Compound; Symmetry; Case; Functional; Remark; Result
single-layer PbI2 on an Ir (111) electrode; -; -; ML-r²SCAN+rVV10 with HSE06 band edges; this method failed a lab check; electron injection barrier 0.38 eV
O6SrV2(010) surface; #62; from the bulk band edges; ML-HSE06; -; E_vac − E_VBM 8.10 eV
AlAs3Ca3(001) surface; #62; -; ML-r2SCAN; -; γ_surf 0.62 J m⁻²
junction between AgNbO3 and SrTiO3, pseudomorphic on SrHf0.5Sn0.5O3(001); -; -; an ML model of a dielectric-dependent hybrid+SOC; this method failed a lab check; Ev(first layer) - Ev(second layer) 0.38 eV
Re(0001) on W5Si3(101) (W5Si3 structure); -; -; ML-r²SCAN+rVV10; this method failed a lab check; work of separation 4.93 J m⁻²
CeCu2Na2Te4; #12; -; ML-r²SCAN+rVV10; -; estimated energy gap 0.12 eV
CaPbTe2; #8; -; ML-r2SCAN; -; shear modulus μ 20.9 GPa
junction between In0.3125Ga0.6875As0.75P0.25 and Al0.5Ga0.5As, pseudomorphic on In0.25Ga0.75As(001); -; -; ML-HSE06+SOC; this method failed a lab check; Ev(first layer) - Ev(second layer) 0.15 eV
Pnnm CuSe2(010) on I-42d CuAlTe2(110); -; -; ML-r²SCAN+rVV10 with HSE06 band edges; this method failed a lab check; electron injection barrier 1.64 eV
Bi2Ca3Te6; #166; cobalt in an interstitial position; an ML model of the study of a defect (r²SCAN+rVV10, against HSE06's band edges); further charges may be stable; E_form (mid-gap Fermi level, growth conditions favoring the defect) 1.48 eV
In2STe; #160; -; ML-HSEsol; -; clamped-ion dielectric permittivity ε(∞) 7.48
Na4NiO4; #2; -; ML-r²SCAN+U; -; estimated energy gap 0.79 eV